Estimates, from a fitted model

Columns: ML-estimated band gap [eV]; ML-estimated melting temperature [K]; ML-estimated static dielectric constant ε(0)
Mg$_3$Mn$_2$O$_7$: 2.04 1869 10.4
SnAs2O6 (C2/c): 4.04 1051 10.1
CsHoSiSe$_4$: 2.67 1351 10.3
ZnGe0.9Sn0.1P2: 1.95 1271 11.9
La$_{1.8}$Sr$_{0.2}$NiO$_4$: 3.59 2139 31.0
CuIrH2O4: 1.48 954 9.1
Tl$_{0.4}$Ag$_{0.6}$S: 1.16 788 18.3
FeTl3Sb3S7: 1.11 829 42.7
ordered In$_{0.5}$Ga$_{0.5}$AgS$_2$: 2.24 1236 8.8
CsTa3Te0.2Se1.8O12: 3.88 1374 32.5
NbSb$_{0.92}$As$_{0.08}$O$_4$: 3.07 1241 60
Ga$_{0.77}$Al$_{0.23}$AgO$_2$: 2.58 1587 10.7
CsFeTe$_2$O$_6$: 2.63 1071 13.3
Bi2Se2.5Te0.5: 0.28 961 98
Fe$_2$ZnS$_4$: 0.71 1291 15.2
CsSc$_2$S$_4$: 2.06 1570 14.3